Surrogate-model predictions

[ML-estimated r2SCAN+rVV10] P42/mnm CoGa3(100) on Fm-3m LaP(100) (remark: this method failed a lab check: work of separation): work of interfacial separation = 1.66 J/m²
[ML-estimated r2SCAN+rVV10] CsCl-type TmTl(110)/cubic CaS(100) interface (remark: this method failed a lab check: work of separation): work of interfacial separation = 0.79 J/m²
[ML-estimated r2SCAN+rVV10] Pnma NiGe(101) on P63/mcm Sc5Ge3(0001): work of interfacial separation = 3.04 J/m²
[ML-estimated r2SCAN+rVV10] hexagonal Pt2Ge(10-10)/trigonal CaCd2P2(0001) interface (remark: this method failed a lab check: work of separation): work of interfacial separation = 1.56 J/m²
[ML-estimated r2SCAN+rVV10] perovskite SrBiO3(010)/SiC(110) (F-43m) interface: work of interfacial separation = 2.85 J/m²
[ML-estimated r2SCAN+rVV10] rhombohedral Bi(0001)/cubic Yb(100) interface: work of interfacial separation = 1.27 J/m²
[ML-estimated r2SCAN+rVV10] Fm-3m Co(111) on P3121 AlPO4(0001) (remark: this method failed a lab check: work of separation): work of interfacial separation = 1.48 J/m²
[ML-estimated r2SCAN+rVV10] rhombohedral InBO3(10-11)/α-Cr2O3(01-12) interface: work of interfacial separation = 1.35 J/m²
[ML-estimated r2SCAN+rVV10] cubic SrCl2(111)/rhombohedral Ca2AsI(0001) interface: work of interfacial separation = 0.44 J/m²
[ML-estimated r2SCAN+rVV10] B2 YAg(110)/rhombohedral RbHoO2(0001) interface (remark: this method failed a lab check: work of separation): work of interfacial separation = 0.28 J/m²
[ML-estimated r2SCAN+rVV10] hexagonal Dy(10-10)/fluorite-type PtIn2(111) interface: work of interfacial separation = 2.38 J/m²
[ML-estimated r2SCAN+rVV10] cubic HfW2(100)/hexagonal Pd2Si(10-10) interface: work of interfacial separation = 4.34 J/m²
[ML-estimated r2SCAN+rVV10] cubic Ti2C(111)/SiC(100) (F-43m) interface (remark: this method failed a lab check: work of separation): work of interfacial separation = 6.48 J/m²
[ML-estimated r2SCAN+rVV10] half-Heusler VFeSb(110)/cubic CsAu(110) interface: work of interfacial separation = 1.39 J/m²
[ML-estimated r2SCAN+rVV10] trigonal Li2CeP2(0001)/rhombohedral LaAlO3(0001) interface: work of interfacial separation = 0.86 J/m²
[ML-estimated r2SCAN+rVV10] rock-salt ThP(100)/half-Heusler YPtSb(100) interface (remark: this method failed a lab check: work of separation): work of interfacial separation = 1.52 J/m²
[ML-estimated r2SCAN+rVV10] TaN-terminated ε-TaN-type TaN(0001)/Al(111) interface (remark: this method has passed no lab check, and failed one on pairs that react): work of separation (WoS) = 2.25 J/m²
[ML-estimated r2SCAN+rVV10] Pm-3m NdCd(110) on I4/mmm Y2BiO2(103): work of interfacial separation = 1.42 J/m²
[ML-estimated r2SCAN+rVV10] fcc Pd(111)/trigonal SrZn2As2(0001) interface (remark: this method failed a lab check: work of separation): work of interfacial separation = 2.26 J/m²
[ML-estimated r2SCAN+rVV10] P6/mmm YCo5(10-10) on C2/m AlNbO4(110) (remark: this method failed a lab check: work of separation): work of interfacial separation = 1.97 J/m²
[ML-estimated r2SCAN+rVV10] tetragonal CoGa3(100)/rhombohedral Ti8C5(01-12) interface: work of interfacial separation = 3.16 J/m²
[ML-estimated r2SCAN+rVV10] cubic FeRh(110)/monoclinic MoO2(10-1) interface: work of interfacial separation = 2.01 J/m²
[ML-estimated r2SCAN+rVV10] bcc K(111)/A15 Nb3Te(111) interface: work of interfacial separation = 0.82 J/m²
[ML-estimated r2SCAN+rVV10] P6/mmm YCo5(11-21) on Pnnm CaCl2(010) (remark: this method failed a lab check: work of separation): work of interfacial separation = 0.86 J/m²